The material of interest, SrMg2As2, has an ML-estimated minimum direct gap of 2.22 electron volts.